Within ML-r²SCAN, amorphous Ta<sub>0.86</sub>P<sub>0.14</sub> (remark: a learned potential made the glass; the modulus is about 15% above a fully relaxed glass's) is found to have a Young's modulus of 171 GPa.
Within ML-r2SCAN+rVV10, amorphous Ta<sub>0.81</sub>Ba<sub>0.11</sub>Ge<sub>0.08</sub>O<sub>2.29</sub> (remark: a learned potential made the glass) is found to have a Young's modulus of 82 GPa.
amorphous Ta<sub>0.89</sub>Zn<sub>0.11</sub>O<sub>2.34</sub> was studied in ML-r2SCAN+rVV10 (remark: a learned potential made the glass), where its Young's modulus equals 93 GPa.
amorphous W62Hf26Si12 oxynitride with 35% N was studied in ML-r2SCAN+rVV10 (remark: a learned potential made the glass), where its Young's modulus equals 100 GPa.
amorphous Sr<sub>0.47</sub>Zr<sub>0.39</sub>La<sub>0.14</sub>O<sub>1.46</sub> was studied in ML-r2SCAN+rVV10 (remark: a learned potential made the glass), where its Young's modulus equals 78 GPa.
Within ML-r²SCAN, amorphous Co<sub>0.71</sub>Si<sub>0.12</sub>B<sub>0.17</sub> (remark: a learned potential made the glass; the modulus is about 15% above a fully relaxed glass's) is found to have a Young's modulus of 183 GPa.
amorphous Mo<sub>0.59</sub>W<sub>0.37</sub>C<sub>0.04</sub> was studied in ML-r²SCAN (remark: a learned potential made the glass; the modulus is about 15% above a fully relaxed glass's), where its Young's modulus equals 197 GPa.
Within ML-r2SCAN+rVV10, amorphous Cu34Al33Hf23La10 oxide (remark: a learned potential made the glass) is found to have a Young's modulus of 114 GPa.
amorphous Ag<sub>0.09</sub>P<sub>0.57</sub>Se<sub>0.34</sub> was studied in ML-r2SCAN+rVV10 (remark: a learned potential made the glass), where its Young's modulus equals 30.0 GPa.
Within ML-r2SCAN+rVV10, amorphous Sn44Zn32Al14Ga10 oxide (remark: a learned potential made the glass) is found to have a Young's modulus of 122 GPa.
Within ML-r2SCAN+rVV10, amorphous N88La12 oxide (remark: a learned potential made the glass) is found to have a Young's modulus of 39.1 GPa.
Within ML-r2SCAN+rVV10, amorphous B<sub>0.92</sub>Al<sub>0.08</sub>O<sub>1.5</sub> (remark: a learned potential made the glass) is found to have a Young's modulus of 35.5 GPa.
amorphous Ag<sub>0.33</sub>Te<sub>0.67</sub> was studied in ML-r2SCAN+rVV10 (remark: a learned potential made the glass), where its Young's modulus equals 32.6 GPa.
Within ML-r2SCAN+rVV10, amorphous Al<sub>0.1</sub>Si<sub>0.79</sub>N<sub>0.11</sub> (ρ = 2.483 g/cm³) (remark: a learned potential made the glass) is found to have a Young's modulus of 131 GPa.
Within ML-r2SCAN+rVV10, amorphous Al<sub>0.42</sub>Ta<sub>0.39</sub>Hf<sub>0.19</sub>O<sub>1.98</sub> (remark: a learned potential made the glass) is found to have a Young's modulus of 122 GPa.
Within ML-r2SCAN+rVV10, amorphous Ga45S55 (remark: a learned potential made the glass) is found to have a Young's modulus of 51.2 GPa.
Within ML-r²SCAN, amorphous Ni<sub>0.41</sub>Fe<sub>0.27</sub>Zr<sub>0.08</sub>P<sub>0.24</sub> (remark: a learned potential made the glass; the modulus is about 15% above a fully relaxed glass's) is found to have a Young's modulus of 134 GPa.
amorphous W<sub>0.48</sub>Si<sub>0.27</sub>Li<sub>0.25</sub>O<sub>2.1</sub> was studied in ML-r2SCAN+rVV10 (remark: a learned potential made the glass), where its Young's modulus equals 43.2 GPa.
Within ML-r2SCAN+rVV10, amorphous Fe56Y44 oxide (remark: a learned potential made the glass) is found to have a Young's modulus of 106 GPa.
amorphous Ga<sub>0.64</sub>Ge<sub>0.36</sub> was studied in ML-r2SCAN+rVV10 (remark: a learned potential made the glass), where its Young's modulus equals 76 GPa.
Within ML-r2SCAN+rVV10, amorphous B<sub>0.73</sub>Ti<sub>0.27</sub>O<sub>1.64</sub> (remark: a learned potential made the glass) is found to have a Young's modulus of 48.1 GPa.
Within ML-r2SCAN+rVV10, amorphous B<sub>0.6</sub>Si<sub>0.33</sub>Al<sub>0.04</sub>Ca<sub>0.03</sub>O<sub>1.65</sub> (remark: a learned potential made the glass) is found to have a Young's modulus of 37.2 GPa.
Within ML-r2SCAN+rVV10, amorphous Si75La13Zr12 oxynitride with 68% N (remark: a learned potential made the glass) is found to have a Young's modulus of 156 GPa.
Within ML-r²SCAN, amorphous Fe74P10Ni16 (remark: a learned potential made the glass; the modulus is about 15% above a fully relaxed glass's) is found to have a Young's modulus of 142 GPa.